β-AlGaO3/β-Al0.75In0.25GaO3 on β-Al0.5Ga1.5O3(010) | an ML model of a dielectric-dependent hybrid with spin–orbit coupling (remark: this method failed a lab check) | hole barrier from the first layer into the second -0.04 eV
K₀.₅Ag₀.₅Nb₀.₅Sb₀.₅O₃/Sr₀.₅Pb₀.₅HfO₃ interface grown on Ba₀.₅Sr₀.₅Sn₀.₂₅Ge₀.₇₅O₃(001) | an ML model of a dielectric-dependent hybrid with spin–orbit coupling (remark: this method failed a lab check) | hole barrier from the first layer into the second -0.87 eV
LaScO3/YInO3 on CaHfO3(001) | an ML model of a dielectric-dependent hybrid with spin–orbit coupling (remark: this method failed a lab check) | hole barrier from the first layer into the second -0.15 eV
Ba₀.₅Pb₀.₅HfO₃/SrSnO₃ interface grown on KTaO₃(001) | an ML model of a dielectric-dependent hybrid with spin–orbit coupling (remark: this method failed a lab check) | hole barrier from the first layer into the second 1.23 eV